Machine-learning estimates for known or invented materials (not simulated directly):

Formula; Symmetry; Functional; Result
Ni₄RuCd; F4̄3m, No. 216; ML-r2SCAN meta-GGA; reflectance (450 nm) 63.3 %
C₁₁H₁₁BrN₄O; P1̄, No. 2; ML-r2SCAN+rVV10; hole density of states mass 7.9 m_e
Sc₂FeAg₂; I4mm, No. 107; ML-r2SCAN meta-GGA; sunlight absorbed by an opaque piece 44.8 %
SGeBi; I4mm, No. 107; ML-r2SCAN+rVV10; lowest plasmon 16.3 eV
Ca₂MoO₄; Fd3̄m, No. 227; ML-HSE06 hybrid DFT; predicted least direct gap 2.20 eV
ZrAgRuAl; F-43m; ML-r2SCAN meta-GGA; hydrostatic bulk modulus 161 GPa
melilite-type Ba₂MnSi₂O₇; -; ML-r2SCAN+U; distance to the next conduction band of its spin 1.08 eV
Cr4In8O29; P-1; ML-r2SCAN+U; elastic constant (C13) 40 GPa